Properties predicted by machine learning for materials that may not exist (not first-principles results):

Within ML-r2SCAN+rVV10, Nb2Pd3Fe2 (R3m) is found to have a compression modulus of 191 GPa.

MoIn6CsAs3C15N8 (I4/mmm) was studied in ML-r2SCAN, where its compression modulus equals 40 GPa.

Cu5LaSi (P-62m) was studied in ML-r2SCAN, where its compression modulus equals 111 GPa.

Within ML-r2SCAN, Cr5Sn2 (C2/m) is found to have a compression modulus of 80 GPa.